# Properties predicted by machine learning for possibly hypothetical materials

ML-hybrid DFT (HSE06) run on BaMn3O6 (space group I-4m2) finished: estimated energy band gap = 2.38 eV
ML-G0W0 with spin-orbit coupling run on S2AgP (space group R-3m) finished: estimated energy band gap = 1.04 eV
ML-hybrid DFT (HSE06) run on Cs3Rb2Li4BO9 (space group P2_1) finished: estimated energy band gap = 4.39 eV
ML-hybrid DFT (HSE06) run on Fe8Si8Ni7Pd (space group R-3) finished: estimated energy band gap = 0.00 eV
ML-hybrid DFT (HSE06) run on ZnSnSiO5 (space group C2/c) finished: estimated energy band gap = 4.51 eV
ML-hybrid DFT (HSE06) run on Sr2LiCo2HF12 (space group P-1) finished: estimated energy band gap = 3.77 eV
ML-HSEsol run on BaAs8 (space group P-1) finished: estimated energy band gap = 0.87 eV
ML-DD-RSH-CAM run on MgMn5O6 (space group P2_1) finished: estimated energy band gap = 3.40 eV